# ML estimates for possibly hypothetical materials

When monoclinic Na₂Li₂NiCo₂W₂O₁₁ (space group C2) is calculated with ML-r²SCAN+U, with HSE06's ε∞, the static dielectric constant is 13.
We ran ML-r²SCAN+U+rVV10 and HSE06 on orthorhombic manganese bromide (space group Cmc2₁) and found that its static dielectric constant is 7.
We ran ML-r²SCAN and r²SCAN+rVV10 on orthorhombic Ca₂MgP₂ (space group Cmc2₁) and found that its static dielectric constant is 14.
When rhombohedral Ca₃MnO₄ (space group R3̄m) is calculated with ML-r2SCAN, the static dielectric constant is 18.
When orthorhombic InSbTe₃ (space group Pnma) is calculated with ML-r²SCAN and r²SCAN+rVV10, the static dielectric constant is 33.
We ran ML-r2SCAN on triclinic Al₆P₄S₁₉ (space group P1̄) and found that its static dielectric constant is 7.
We ran ML-r²SCAN and HSE06 on tetragonal InGaCuO₄ (space group I4/mmm) and found that its static dielectric constant is 12.
When Na2Mg6Nb4O17 (space group P-3m1) is calculated with ML-r2SCAN, the static dielectric constant is 13.
We ran ML-r²SCAN and r²SCAN+rVV10 on Li6LaAs3 (space group P31m) and found that its static dielectric constant is 20.
We ran ML-r²SCAN and r²SCAN+rVV10 on Y3AlTe6 (space group R3m) and found that its static dielectric constant is 13.
When monoclinic Mg₃ScTiAlO₈ (space group Cm) is calculated with ML-r2SCAN, the static dielectric constant is 16.
We ran ML-r2SCAN on orthorhombic SrAg₂SnO₄ (space group Pna2₁) and found that its static dielectric constant is 11.
We ran ML-r²SCAN+U and HSE06 on orthorhombic Ba₂Ca₂LaFe₅O₁₃ (space group Ima2) and found that its static dielectric constant is 21.
When trigonal ordered Ba₀.₅Ca₀.₅AgP (space group P3̄m1) is calculated with ML-r2SCAN, the static dielectric constant is 27.
We ran ML-r2SCAN on monoclinic Na₅AgF₆ (space group C2/m) and found that its static dielectric constant is 6.4.
We ran ML-r²SCAN+rVV10 and HSE06 on orthorhombic KCe₂TlS₄ (space group Ibca) and found that its static dielectric constant is 16.